Within ML-DFT (r2SCAN), CsNa8Br [R3m] is found to have a phonon-limited resistivity at 300 K of 12.6 μΩ cm.

Ba5Zr10In12Au2 [#127] was studied in ML-DFT (r2SCAN), where its plasma frequency equals 1.72 eV.

amorphous Te-In-Ge-Ga (36 at.% In, 12 at.% Ge and 9 at.% Ga, balance Te) was studied in ML-DFT (r2SCAN) (remark: a learned potential made the glass), where its static dielectric constant equals 26.3.

Within ML-HSE06 + SOC, Al0.125Ga0.875N/In0.1875Ga0.8125N on GaN(0001) (remark: this method failed a lab check) is found to have an electron barrier from the first layer into the second of -0.67 eV.

Within ML-r2SCAN+rVV10 with HSE06 band edges, a Ni2In3(10-10) contact to InGaZnO4(11-20) (remark: this method failed a lab check) is found to have an electron barrier of 0.20 eV.

Sc2BC2F [#62] was studied in ML-hybrid DFT (HSE06), where its estimated band gap equals 1.05 eV.

Within ML-r2SCAN+rVV10, the W(110)/1L MoSe2 contact is found to have a unrelaxed work of separation of 1.52 J/m².

Within ML-r2SCAN+rVV10, amorphous Si89B11 at 2.368 g/cm³ (remark: a learned potential made the glass) is found to have a Young's modulus of 124 GPa.

The point defect V_As in BeGa2SnAs4 [#82] was studied in ML-DD-RSH-CAM (remark: further charges may be stable), where its transition level above valence band (0/-1) equals 0.82 eV.

amorphous Si0.48B0.52:H (50 at.% H, 2.020 g/cc) was studied in ML-r2SCAN+rVV10 (remark: a learned potential made the glass), where its formation energy equals 0.15 eV/atom.

amorphous Ti65Ba35 oxide was studied in ML-r2SCAN+rVV10 (remark: a learned potential made the glass), where its Young's modulus equals 72 GPa.

Within ML-DFT (r2SCAN), the (110) facet of SrRh2P [#62] is found to have a surface energy of 1.10 J/m2.